| Compound | Symmetry | Method | Ionic permittivity |
|---|---|---|---|
| KLuS2 | P63/mmc | ML-r²SCAN and r²SCAN+rVV10 | 5.9 |
| DyPtSb | F-43m | ML-r2SCAN | 1.33 |
| monoclinic VAsO4F | C2/c | ML-r²SCAN+U and HSE06 | 10.4 |
| rhombohedral Co4BaO8 | R-3m | ML-PBEsol+U | 4.9 |
| trigonal Ca3P6O6N8 | P-3 | ML-r2SCAN | 14.2 |
| orthorhombic VPtO4 | Cmmm | ML-PBEsol+U | 14.0 |
| rhombohedral GaSr2N2Br | R-3m | ML-r2SCAN | 6.4 |
| orthorhombic Mo2YTlO8 | Pnma | ML-r²SCAN+U and HSE06 | 9.4 |
| monoclinic SnGe2O6 | P2_1/c | ML-r2SCAN | 7.5 |
| orthorhombic La4O4Te3 | Amm2 | ML-r2SCAN | 19.6 |
| orthorhombic AsP2 | Cmc2_1 | ML-r²SCAN and r²SCAN+rVV10 | 0.222 |
| monoclinic V24GaBi7O72 | C2 | ML-r2SCAN | 11.7 |
| trigonal Ta4Sr2Ba3O15 | P-3m1 | ML-r2SCAN | 55 |
| ZrTiIN2Cl | P42/n | ML-r²SCAN and r²SCAN+rVV10 | 14.0 |
| MgW2O5 | Cmcm | ML-r²SCAN+U and HSE06 | 7.8 |
| alpha-HoSF | - | ML-r2SCAN | 10.5 |
| AgAsSe2 | Pnma | ML-r²SCAN and r²SCAN+rVV10 | 9.3 |
| monoclinic MoLa2SrO6 | P2_1/c | ML-r²SCAN+U and HSE06 | 19.5 |
| triclinic Ru2CdNb2Ba4O15 | P1 | ML-r²SCAN and HSE06 | 39.9 |
| monoclinic barium peroxide (BaO2) | C2/c | ML-r2SCAN | 11.2 |
| cubic MnLiF3 | Pm-3m | ML-r²SCAN+U and HSE06 | 11.2 |
| triclinic C26H6F10N2 | P-1 | ML-r²SCAN and r²SCAN+rVV10 | 0.87 |
| monoclinic CoPO4·H2O | C2/c | ML-r²SCAN+U and HSE06 | 5.3 |
| Sr3Ga2Te6Se9 | Cc | ML-r²SCAN and r²SCAN+rVV10 | 12.8 |